However they are worded, all statements below give machine-learned estimates of the named method's results, not calculations or measurements. Some random noise has been added.

ML-estimated r2SCAN+rVV10 relaxed separation work for the interface between silver(111) and ruthenium dioxide (101) containing Cl at a coverage of 1/4 ML (remark: this method has passed no lab check, and failed one on pairs that react): about 0.8 J/m^2.
What does ML-estimated HSE06 hybrid DFT give for the binding energy (positive if they attract) (between neutral defects) of Pt at an interstitial site next to Pd at an interstitial site in CaF2 (calcium fluoride) (Fm-3m)? 1.65 eV.
Note that the ML-estimated r2SCAN meta-GGA interfacial segregation energy for Na at an interstitial site sitting between the Sr₅Si₃ film and the SiGe(001) surface (remark: an idealized interface) is about -1.18 eV.
If ML-estimated HSE06 hybrid DFT is used for the carbon–palladium complex (C(Te)–Pd(i)) in zinc blende ZnTe, the resulting binding energy (positive if they attract) (between neutral defects) is about 1.97 eV.
Note on the a-Ga₂O₃/silicon(001) interface with a single O interstitial (remark: an idealized interface; a learned potential made the glass): minimum segregation energy (interface minus semiconductor interior, at the most favourable site) with ML-estimated r2SCAN meta-GGA is -1.7 eV.
At the ML-estimated HSE06 hybrid DFT level, the binding energy (positive if they attract) (between neutral defects) for a Na interstitial neighboring a W interstitial (Na_{i}–W_{i}) in beta-Ga2O3 is 0.3 eV.
For Cl at an interstitial site trapped by the vacancy-dopant cluster N3V in diamond-cubic germanium (remark: all defects neutral), ML-estimated HSE06 hybrid DFT gives the stepwise interstitial binding energy as about 3.80 eV.
According to ML-estimated HSE06 hybrid DFT, the binding energy (positive if they attract) (between neutral defects) for the phosphorus–hafnium complex (P_O–Hfᵢ) in rutile TiO₂ equals 0.8 eV.
